BeCdTe2 (space group #156), substitutional aluminum on the beryllium site (AlBe) by ML-r2SCAN+rVV10 with HSE06 band edges (remark: further charges may be stable) → (+1/0) defect level above the top of the valence band 1.90 eV
kesterite AZTS, substitutional beryllium on the zinc site (BeZn) by ML-r2SCAN with HSE06 band edges (remark: further charges may be stable) → (+1/0) defect level above the top of the valence band 0.01 eV
MgS (magnesium monosulfide) (space group #186), substitutional aluminum on the magnesium site (AlMg) by ML-r2SCAN with HSE06 band edges (remark: further charges may be stable) → (+1/0) defect level above the top of the valence band 4.29 eV
MgHg3As16 (space group #1), arsenic on the mercury site (AsHg) by ML-DD-RSH-CAM (remark: further charges may be stable) → (+1/0) defect level above the top of the valence band 0.76 eV